According to ML-DFT-r2SCAN, La2MgCo3Ga4 (space group P-4m2) has a bulk elastic modulus of 76 GPa.
At the ML-DFT-r2SCAN level, spinel CuV2S4 shows a plasma frequency of 1.50 eV.
According to ML-r²SCAN+rVV10 with HSE06 band edges, I-42d CuInS2 (110) grown on F-43m CdS (110) has a VBM of CuInS2 relative to CdS of 1.07 eV.
According to ML-DFT-HSE06, KNiN3 (space group C2/m) has a predicted energy band gap of 2.44 eV.
At the ML-DFT-r2SCAN level, N dissolved in Ir at 400 K shows a Gibbs energy of GB segregation of -1.25 eV.
According to ML-r²SCAN with HSE06 band edges, an Au_{i} center in Ra4AgAuO6 (space group P1, No. 1) (remark: further charges may be stable) has a transition level ε(0/1−) measured from the VBM of 2.06 eV.
At the ML-HSE06 + spin-orbit coupling level, an In0.8125Al0.0625Ga0.125As/AlGaSb (Al fraction 0.8125) heterostructure, (001) orientation, at the in-plane lattice constant of InAs (remark: this method failed a lab check) shows a VBM of In0.8125Al0.0625Ga0.125As relative to Al0.8125Ga0.1875Sb of -0.29 eV.
At the ML-HSE06 + spin-orbit coupling level, Zn0.0625Cd0.3125Mg0.625S/Hg0.375Zn0.3125Cd0.3125S on In0.8125Ga0.1875As0.3125P0.6875(110) (remark: this method failed a lab check) shows a VBM of Zn0.0625Cd0.3125Mg0.625S relative to Hg0.375Zn0.3125Cd0.3125S of -0.70 eV.
According to ML-DFT-r2SCAN, Li4U2Pa2O13 (space group P4/mmm, No. 123) has a formation energy from the elements of -3.25 eV atom⁻¹.
According to ML-r²SCAN+rVV10, Fd-3m Y2Ti2O7(100) on F-43m InAs(111)A (remark: this method failed a lab check) has a work of separation W_sep of 0.91 J/m².
According to ML-r²SCAN with HSE06 band edges, a Mn_{Li} center in alpha-lithium orthoborate (growth conditions most conducive to defect formation) (remark: further charges may be stable) has a defect formation energy E^f for a mid-gap Fermi level of 1.19 eV.
At the ML-r²SCAN with HSE06 band edges level, an Os_{Se} center in Nb2Pd3Se8 (space group Pbam, No. 55) (growth conditions most conducive to defect formation) (remark: further charges may be stable) shows a defect formation energy E^f for a mid-gap Fermi level of 2.98 eV.
According to ML-DFT-HSE06, ThS2 (space group Fdd2) has a predicted energy band gap of 2.47 eV.
According to ML-DFT-r2SCAN, Cd4SiS6 (space group Cc) has a hole effective mass mp* of 1.55 m_0.
According to ML-DFT-r2SCAN, MoNi4 (space group I4/mmm, No. 139) has a predicted energy band gap of 0.00 eV.
According to ML-DFT-r2SCAN, Sm/Co site exchange in tetragonal SmCoSb₂ (space group P4/nmm) (charge: 0) has a formation energy of a close antisite pair of 3.39 eV.
At the ML-DFT-HSE06 level, Ba2CeMoO6 (space group P-1, No. 2) shows a predicted energy band gap of 1.12 eV.
According to ML-DFT-r2SCAN, Pd3Pb2Te2 (space group Pmmn, No. 59) has a shear modulus μ of 16.4 GPa.
According to ML-r²SCAN+rVV10, 1L PdS2/Co (0001) has an unrelaxed interfacial cleavage energy of 2.22 J/m².
According to ML-DFT-r2SCAN, Ba deposited on c-BN (110) has a γ_int of 2.64 J/m².
At the ML model of a dielectric-dependent hybrid + spin-orbit coupling level, a β-(Al0.25Ga0.75)2O3/β-AlIn0.5Ga0.5O3 heterostructure, (010) orientation, at the in-plane lattice constant of β-Ga2O3 (remark: this method failed a lab check) shows a VBM of β-Al0.5Ga1.5O3 relative to β-AlIn0.5Ga0.5O3 of 0.12 eV.
At the ML model of a learned potential level, a-As36Ge10Si6Sb39Se9 shows a ρ_mass of 5.24 g cm⁻³.
According to ML-DFT-HSE06, Ni3CdGaGe (space group P-6m2, No. 187) has a predicted energy band gap of 0.00 eV.
At the ML-r²SCAN with HSE06 band edges level, Nb3Ga2 deposited on GaN (000-1) (remark: this method failed a lab check) shows an n-type barrier height of 1.06 eV.
At the ML-r²SCAN+rVV10 level, a-As23Sb21Se45Te11 (remark: a learned potential made the glass) shows a mass density ρm of 5.03 g cm⁻³.
At the ML-DFT-r2SCAN level, a (101) slab of YSc2AlRh4 (space group I4/mmm, No. 139) shows a surface energy of 1.72 J/m².
According to ML-DFT-r2SCAN, K deposited on In2AsP (001) has a γ_int of -0.45 J/m².
At the ML-DFT-r2SCAN level, ZrNi on Si(111) shows a γ_int of -0.52 J/m².
At the ML-DFT-HSE06 level, Na4SiGeTe2O12 (space group C2/c) shows a formation energy from the elements of -1.67 eV atom⁻¹.
According to ML-r²SCAN+rVV10, P4mm PbTiO3 (100) deposited on I-42d CuInSe2 (101) (remark: this method failed a lab check) has a work of separation W_sep of 0.60 J/m².
According to ML-r²SCAN+rVV10, amorphous 46Nb2O5–27Al2O3–27La2O3 (mol%) (remark: a learned potential made the glass) has a mass density ρm of 4.88 g cm⁻³.
At the ML-DFT-r2SCAN level, W10Nb5HgBi2 (space group P4/mmm) shows a shear modulus μ of 49.0 GPa.